# Predictions of a model fitted to DFT for real and hypothetical materials

β-Li3Sb(110)/silicon carbide (110) [F-43m] interface by ML-r2SCAN+rVV10 with HSE06 band edges -> valence offset (film less substrate) 1.5 eV
tetragonal silver indium selenide (101)/cubic zinc gallate (100) interface by ML-r2SCAN+rVV10 with HSE06 band edges -> valence offset (film less substrate) 3.0 eV
cubic potassium hexafluorosilicate (111)/rhombohedral Ge4As2Te7(0001) interface by ML-r2SCAN+rVV10 with HSE06 band edges -> valence offset (film less substrate) -5.4 eV
F-43m BeTe(110) on P63/mmc WS2(0001) by ML-r2SCAN+rVV10 with HSE06 band edges -> valence offset (film less substrate) -0.1 eV
P31c Si3N4(10-10) on P21/c Ca3WO6(10-1) by ML-r2SCAN+rVV10 with HSE06 band edges -> valence offset (film less substrate) 2.1 eV
Fm-3m BaF2(110) on Fd-3m MgIn2S4(100) by ML-r2SCAN+rVV10 with HSE06 band edges -> valence offset (film less substrate) -2.9 eV
silica(001) [P41212]/titanium dioxide (110) [P42/mnm] interface by ML-r2SCAN+rVV10 with HSE06 band edges -> valence offset (film less substrate) -0.9 eV
trigonal germanium dioxide (10-10)/tetragonal PZT 50/50 (110) [perovskite (100)] interface by ML-r2SCAN+rVV10 with HSE06 band edges -> valence offset (film less substrate) -1.9 eV
rhombohedral cadmium chloride (0001)/rhombohedral cadmium cyanamide (01-12) interface by ML-r2SCAN+rVV10 with HSE06 band edges -> valence offset (film less substrate) -3.3 eV
ilmenite-type calcium stannate (0001)/orthorhombic perovskite gadolinium orthogallate (100) interface by ML-r2SCAN+rVV10 with HSE06 band edges (remark: 4f levels left out) -> valence offset (film less substrate) 0.3 eV
Pbam Ca2SnO4(111) on I-42d AgGaS2(101) by ML-r2SCAN+rVV10 with HSE06 band edges -> valence offset (film less substrate) -1.8 eV
orthorhombic dicalcium silicate (010)/rhombohedral thorium(IV) nitride (0001) interface by ML-r2SCAN+rVV10 with HSE06 band edges -> valence offset (film less substrate) -2.9 eV